Learned estimates of DFT results (not simulated directly).

When K2Sc2HfS6 [I41/amd] is calculated with ML-r2SCAN meta-GGA, the electron effective mass is 0.75 m_e. When non-crystalline Ga0.11Si0.2Se0.12S0.57 is calculated with ML-HSE06 hybrid DFT (remark: a learned potential made the glass), the predicted gap without tail states is 2.98 eV. When CaHfSb2 [#166] is calculated with ML-r²SCAN+rVV10, the predicted band gap is 0.00 eV. We ran ML-r2SCAN meta-GGA on Ti and Al on each other's sites in Al2TiN2 [P-6m2] (charge: 0) and found that its energy to exchange two nearby atoms is 1.06 eV. When amorphous GaLaO3 on GaSb is calculated with ML-r²SCAN with hybrid band edges (remark: a learned potential made the glass; this method failed a lab check), the electron barrier is 1.67 eV. When a (101)-oriented surface of GaRuPO6 [#102] (from the bulk band edges) is calculated with ML-HSE06 hybrid DFT, the ionization potential is 7.26 eV. We ran ML-r2SCAN meta-GGA on an AlPb/amorphous Al2O3 stack (remark: a learned potential made the glass) and found that its unrelaxed work of separation is 0.78 J/m². When Ca3Zn2Sn7 [#38] is calculated with ML-r2SCAN meta-GGA, the shear modulus is 20.6 GPa. When the Hf(0001)/LiF(110) (rock salt type) interface is calculated with ML-r²SCAN+rVV10 (remark: this method failed a lab check), the work of separation is 0.84 J/m². When SnC2O4 [#15] is calculated with an ML model of an optimally tuned hybrid with spin-orbit coupling, the predicted band gap is 5.20 eV. When a (201)-oriented surface of Cr8N [#136] is calculated with ML-BEEF-vdW, on RPBE's structures, the adsorption energy of CO by BEEF-vdW is -2.18 eV. We ran an ML model of a dielectric-dependent hybrid + SOC on the SrSnO3/SrTi0.5Hf0.5O3 heterojunction, strained to KTaO3 (001) (remark: this method failed a lab check) and found that its electron barrier from the first layer into the second is 0.73 eV. We ran ML-r2SCAN meta-GGA on Rb3SrPu2O9 [#8] and found that its electron effective mass is 9.0 m_e. When FeHo2Te4 [#12] is calculated with ML-r²SCAN+rVV10 (remark: 4f levels left out), the predicted band gap is 0.30 eV. We ran ML-r²SCAN with HSE06 band edges on N on O's site in TeO2 [P212121] (remark: further charges may be stable) and found that its transition level above valence band (+1/0) is 0.99 eV. We ran ML-r²SCAN+rVV10 on the InAs(110)/Lu2O3(100) interface (remark: this method failed a lab check) and found that its work of separation is 1.04 J/m². We ran ML-r2SCAN meta-GGA on Ag3AsS4 [#166] (remark: without LO-TO splitting) and found that its highest zone-center phonon is 359 cm-1. We ran ML-r²SCAN+rVV10 on C14H12N2O [#2] and found that its shear modulus is 5.6 GPa. We ran ML-r²SCAN+rVV10 with HSE06 band edges on the Td-WTe2/single-layer PtSe2 contact (remark: this method failed a lab check) and found that its electron barrier is 0.74 eV. When a CoSn2(100) contact on LaCuO2(01-12) is calculated with ML-r²SCAN+rVV10 with HSE06 band edges (remark: this method failed a lab check), the electron barrier is 1.63 eV. We ran ML-r²SCAN with HSE06 band edges on Au2Bi on top of AlSb(110) (remark: this method failed a lab check) and found that its electron barrier is 1.09 eV. We ran ML-r²SCAN+rVV10 on a (101)-oriented surface of Ga2PAs [#122] (from the bulk band edges) and found that its ionization potential is 4.98 eV. We ran ML-r²SCAN+rVV10 on TiAlLaO$_{x}$ glass (Ti:Al:La = 77:12:11) (remark: a learned potential made the glass) and found that its Young's modulus is 121 GPa. We ran an ML model of a dielectric-dependent hybrid + SOC on the SrHf0.25Zr0.75O3/PbSnO3 heterojunction, strained to LaAlO3 (001) (remark: this method failed a lab check) and found that its hole barrier from the first layer into the second is -0.95 eV.